Machine-learning estimates, not calculations

We ran estimated r²SCAN+rVV10 on Mo2N(001) (I41/amd)/K2SnCl6(100) (Fm-3m) (remark: this method failed a lab check: work of separation) and found that its work of separation is 0.57 J/m².

When P63/mmc Ti2AlC(0001) on Pm-3m TiRu(110) is calculated with estimated r²SCAN+rVV10, the work of separation is 4.73 J/m².

When Ag(100) (Fm-3m)/Sb2Te2Se(0001) (R-3m) is calculated with estimated r²SCAN+rVV10 (remark: this method failed a lab check: work of separation), the work of separation is 0.77 J/m².

When ZrNi3(10-10) (P63/mmc)/Nb2C(100) (Pnma) is calculated with estimated r²SCAN+rVV10, the work of separation is 3.75 J/m².

We ran estimated r²SCAN+rVV10 on SrCl2(110) (Fm-3m)/KErS2(0001) (R-3m) and found that its work of separation is 0.36 J/m².

When IrSi(101) (Pnma)/Y2Si2O7(110) (C2/m) is calculated with estimated r²SCAN+rVV10 (remark: this method failed a lab check: work of separation), the work of separation is 1.04 J/m².

We ran estimated r²SCAN+rVV10 on SrPd5(10-10) (P6/mmm)/TaNi2(110) (I4/mmm) and found that its work of separation is 4.28 J/m².

When MgCN2(01-12) (R-3m)/SiO2(01-11) (P3221) is calculated with estimated r²SCAN+rVV10, the work of separation is 0.84 J/m².

When Ru(0001) deposited on Nb2C(01−11) is calculated with estimated r²SCAN+rVV10 (remark: this method has passed no lab check, and failed one on pairs that react), the work of separation is 4.81 J/m².

When PtSb(10-10) (P63/mmc)/SrSn(010) (Cmcm) is calculated with estimated r²SCAN+rVV10, the work of separation is 1.07 J/m².

We ran estimated r²SCAN+rVV10 on Pb(111) deposited on HfSi2(111) (remark: this method has passed no lab check, and failed one on pairs that react) and found that its work of separation is 1.19 J/m².

When ZrRu(110) (Pm-3m)/Y2C(0001) (R-3m) is calculated with estimated r²SCAN+rVV10, the work of separation is 2.78 J/m².

We ran estimated r²SCAN+rVV10 on Na(110) on MoB(112) (α-MoB structure) (remark: this method has passed no lab check, and failed one on pairs that react) and found that its work of separation is 1.47 J/m².

When Ag(111) deposited on C-terminated W2C(110) is calculated with estimated r²SCAN+rVV10 (remark: this method has passed no lab check, and failed one on pairs that react), the work of separation is 2.14 J/m².

We ran estimated r²SCAN+rVV10 on Xe(110) (Fm-3m)/SnSe(010) (Cmcm) and found that its work of separation is 0.16 J/m².

When YB2(10-11) (P6/mmm)/MgB4(001) (Pnma) is calculated with estimated r²SCAN+rVV10 (remark: this method failed a lab check: work of separation), the work of separation is 2.5 J/m².

We ran estimated r²SCAN+rVV10 on P4/mmm PdHg(110) on Cmcm LaRh(010) and found that its work of separation is 2.05 J/m².

We ran estimated r²SCAN+rVV10 on P4/mbm Mo3B2(100) on P42/mnm RuIn3(001) (remark: this method failed a lab check: work of separation) and found that its work of separation is 3.04 J/m².

When ZrSiSe(001) (P4/nmm)/SrCl2(111) (Fm-3m) is calculated with estimated r²SCAN+rVV10 (remark: this method failed a lab check: work of separation), the work of separation is 0.2 J/m².

We ran estimated r²SCAN+rVV10 on Nb2C(201) (Pnma)/ScAlN2(100) (Pmc21) [wurtzite (11-20)] (remark: this method failed a lab check: work of separation) and found that its work of separation is 2.31 J/m².

When La(001) deposited on tetragonal zirconia-structured ZrO2(001) is calculated with estimated r²SCAN+rVV10 (remark: this method failed a lab check: a work of adhesion's change between two substrates), the work of separation is 1.63 J/m².

We ran estimated r²SCAN+rVV10 on Fe(110) deposited on TaSi2(11−21) (remark: this method has passed no lab check, and failed one on pairs that react) and found that its work of separation is 4.14 J/m².

When LaMg3(110) (Fm-3m)/TaRu(101) (P4/mmm) is calculated with estimated r²SCAN+rVV10, the work of separation is 2.89 J/m².

When Sb(0001) on BaSO4(100) (baryte structure) is calculated with estimated r²SCAN+rVV10 (remark: this method failed a lab check: a work of adhesion's change between two substrates), the work of separation is 0.28 J/m².